Values estimated by a neural network for known or invented materials (not calculations).

| crystal | space group | system | functional | remark | result |
|---|---|---|---|---|---|
| amorphous Fe49Co14B7P30 alloy (at.%) | - | - | ML-DFT (r2SCAN) | a learned potential made the glass | mass density (ρ) 6.74 g cm⁻³ |
| NdKO3 | P21/c | - | ML-r2SCAN+U | - | rigidity modulus 32.6 GPa |
| zinc metatitanate(01-12) slab | R-3c | - | ML-DFT (r2SCAN) | - | γ_surf 1.14 J m-2 |
| Y5ZrScBiSb6 | P4 | - | ML-r2SCAN+rVV10 | - | ħω_p 3.42 eV |
| monolayer WSSe (Se side down) contacted by Al(110) | - | - | ML-r2SCAN+rVV10 | - | unrelaxed work of adhesion 0.48 J m-2 |
| amorphous Co74Zr21W5 alloy (at.%) | - | - | ML-DFT (r2SCAN) | a learned potential made the glass | mass density (ρ) 8.93 g cm⁻³ |
| monolayer MoSSe (Se side down) contacted by Mg(0001) | - | - | ML-r2SCAN+rVV10 with HSE06 band edges | this method failed a lab check | electron Schottky barrier 0.59 eV |
| amorphous Si67Ca22Al11 oxide | - | - | ML-r2SCAN+rVV10 | a learned potential made the glass | Young's modulus E 70 GPa |
| Sb | R-3m | dilute P solute | ML-r2SCAN+rVV10 | - | enthalpy of solution from the pure element 0.44 eV |
| Zr3Nb2C6 | P6_3/mcm | - | ML-r2SCAN, from the Fermi surface | - | average Drude plasma frequency 3.27 eV |
| LaCuTeO | P21/c | Cu vacancy | ML-r2SCAN with HSE06 band edges | further charges may be stable | (0/-) thermodynamic transition level above the valence band edge 0.00 eV |
| Na(110) on In2O3(0001) (corundum structure) | - | - | ML-r2SCAN+rVV10 | this method failed a lab check | W_sep 1.72 J m-2 |